Au2InGa2 in P63/mmc, (0001) surface
functional: ML-r²SCAN
vacuum work function: 4.09 eV

Pt₃CrTe₈ in #12, (010) slab
functional: ML-r²SCAN+rVV10
vacuum work function: 4.92 eV

Fe₂Co₅Al in #55, (201) slab
functional: ML-r²SCAN
vacuum work function: 4.84 eV

zirconium digermanide in #70, (001) slab
functional: ML-LDA
vacuum work function: 3.96 eV

Sc₅Zn₄ in #139, (105) slab
functional: ML-r²SCAN
vacuum work function: 3.65 eV

Ta₇B₈S₈ in #156, (11-20) slab
functional: ML-r²SCAN
vacuum work function: 4.79 eV

WMo₂N₆ in #99, (110) slab
functional: ML-r²SCAN
vacuum work function: 4.93 eV

Al7B18 in P6/mmm, (0001) surface
functional: ML-r²SCAN
vacuum work function: 4.63 eV

Yb3YSi4Ni4C2 in C2/m, (201) surface
functional: ML-r²SCAN
vacuum work function: 3.43 eV

RhInSb2 in P-3m1, (11-21) surface
functional: ML-r²SCAN
vacuum work function: 4.42 eV

BaBiP in #129, (001) slab
functional: ML-r²SCAN+rVV10
vacuum work function: 3.15 eV

InMo3O6 in P6322, (11-22) surface
functional: ML-r²SCAN
vacuum work function: 4.29 eV

Zr2Ga3Al3 in P-4m2, (112) surface
functional: ML-r²SCAN
vacuum work function: 4.16 eV

VAl₃B₈ in #191, (21-31) slab
functional: ML-r²SCAN
vacuum work function: 4.51 eV

InTe₂Se₆ in #12, (40-1) slab
functional: ML-r²SCAN+rVV10
vacuum work function: 5.43 eV

CaAg₂Sb₂ in #139, (103) slab
functional: ML-r²SCAN+rVV10
vacuum work function: 4.22 eV